Source of all values: a machine-learned model estimating the named method's output, not calculations or measurements. Some random noise has been added.

Turning to an extra Nb atom on the monolayer and an extra Ru atom on the monolayer side by side in monolayer MoSe2, the ML-HSE06 neutral-pair binding energy (positive when the pair is more stable than its separate neutral parts) amounts to 2.8 eV.
As for the Fe interstitial at an interface site in the Ti (hcp)/Ge(110) stack (remark: an idealized interface), the interfacial segregation energy with ML-r2SCAN comes out at -3.0 eV.
As for a single W interstitial added to a complex of one vacancy and three In on adjoining lattice sites in Ge (Fd-3m) (remark: all defects neutral), the interstitial trapping energy with ML-HSE06 comes out at about 2.3 eV.
Estimated work of separation (relaxed, with the impurity staying on whichever surface gives the lower energy) for tetragonal zirconia-type ZrO2(001) coated with Sn(100), with a sheet density of 3.5e14 F atoms per cm² at the boundary (remark: not checked against measurements) (ML-r2SCAN): 1.1 J/m².
What does ML-HSE06 give for the defect-defect binding energy of a defect pair in wurtzite ZnO with the Hf_Zn substitutional defect next to an interstitial Ti atom (remark: all defects neutral)? -0.5 eV.
Our ML-HSE06 estimate of the binding energy (drop in energy from two distant neutral defects to one neutral pair) for interstitial W and a single Fe interstitial side by side in silicon is 1.3 eV.
We report the ML-HSE06 defect-pair binding energy (all species neutral, positive for attraction) for a pair of adjacent defects in zinc-blende CdTe comprising a single Te vacancy and Fe on the Cd sublattice as 0.3 eV.
As for vanadium occupying one Al site as a nearest neighbour of Zn substituting for Al in θ-Al2O3, the binding energy (cost of moving the two defects far apart, all species neutral) with ML-HSE06 comes out at 5.6 eV.
Next is the Au interstitial and the Ru-on-Ge substitution on neighbouring sites in SiGe, where ML-HSE06 puts the pair binding strength (energy by which the neutral pair lies below its separate neutral constituents) at about 1.9 eV.
In this work, the solute segregation energy (energy with the dopant at its preferred interface site less that with it in the semiconductor) for the C interstitial at an interface site in the Co (hcp)/Ge(110) stack (remark: an idealized interface) at the ML-r2SCAN level is about -4.16 eV.
The ML-HSE06 number for the attachment energy (one extra neutral interstitial joining a neutral cluster, positive if bound) of Al at an interstitial site held at a vacancy decorated with one Te on adjacent substitutional sites in germanium is about 4.45 eV.
In the case of the nearest-neighbour pair of As occupying one O site and the vanadium interstitial in SiO2 (P3221), the complex binding energy (sum of the two neutral formation energies minus that of the neutral pair) from ML-HSE06 is 4.6 eV.
At the ML-r2SCAN level, the work of separation after relaxation for the Ga(010)-on-Sr-ended cubic perovskite-type SrVO3(001) interface carrying an amount of H equivalent to 0.62 ML (remark: not checked against measurements) is 0.4 J/m2.
The solute segregation energy (energy with the dopant at its preferred interface site less that with it in the semiconductor) that ML-r2SCAN assigns to the Te-on-Si substitution where Lu5Si3 meets Si(001) (remark: an idealized interface) is -1.8 eV.
